Machine-learning estimates, not calculations

When Pd(001)/Nb₂C(011̄2) (anti-CdI2 structure) is calculated with ML-estimated r²SCAN+rVV10 (remark: this method has passed no lab check, and failed one on pairs that react), the work of separation is 4.17 J/m².
When orthorhombic Sb₂S₃(100)/cubic Cs₂PbCl₆(100) is calculated with ML-estimated r²SCAN+rVV10, the work of separation is 0.15 J/m².
When Pm-3m BaZrO3(110) on P-3m1 Ba3MgNb2O9(11-20) is calculated with ML-estimated r²SCAN+rVV10, the work of separation is 2.36 J/m².
We ran ML-estimated r²SCAN+rVV10 on cubic AcH₂(111)/rhombohedral PdCoO₂(011̄5) and found that its work of separation is 3.13 J/m².
When Pm-3m ZrIr3(100) on Im-3m W(100) is calculated with ML-estimated r²SCAN+rVV10, the work of separation is 6.16 J/m².
When hexagonal BN(0001)/rhombohedral CaCO₃(0001) is calculated with ML-estimated r²SCAN+rVV10, the work of separation is 0.29 J/m².
When I41/amd Sn(100) on P63/mmc V2AlC(0001) is calculated with ML-estimated r²SCAN+rVV10, the work of separation is 3.27 J/m².
When tetragonal Co₂B(101)/CrSi2-type NbGe₂(101̄0) is calculated with ML-estimated r²SCAN+rVV10, the work of separation is 3.85 J/m².
When TiAl(101)/Mo₂N(101) (anti-anatase structure) is calculated with ML-estimated r²SCAN+rVV10 (remark: this method has passed no lab check, and failed one on pairs that react), the work of separation is 4.21 J/m².
When tetragonal TiAl₃(112)/hexagonal LaCu₂(101̄1) is calculated with ML-estimated r²SCAN+rVV10, the work of separation is 2.36 J/m².
We ran ML-estimated r²SCAN+rVV10 on cubic Nb₃Al₂C(100)/ferroelectric orthorhombic HfO₂(100) (remark: this method failed a lab check: work of separation) and found that its work of separation is 2.14 J/m².
When cubic ScAl₃(100)/γ-Ni(110) is calculated with ML-estimated r²SCAN+rVV10, the work of separation is 4.51 J/m².
When cubic TiPtGe(110)/tetragonal ThOSe(001) is calculated with ML-estimated r²SCAN+rVV10, the work of separation is 1.09 J/m².
When orthorhombic LaRh(010)/tetragonal SnF₄(001) is calculated with ML-estimated r²SCAN+rVV10 (remark: this method failed a lab check: work of separation), the work of separation is 3.97 J/m².
When pyrochlore Bi₂Ru₂O₇(111)/cubic Mg₂Sn(111) is calculated with ML-estimated r²SCAN+rVV10 (remark: this method failed a lab check: work of separation), the work of separation is 1.84 J/m².
We ran ML-estimated r²SCAN+rVV10 on Re(0001) on TaN-ended TaN(0001) (ε-TaN structure) (remark: this method has passed no lab check, and failed one on pairs that react) and found that its work of separation is 3.42 J/m².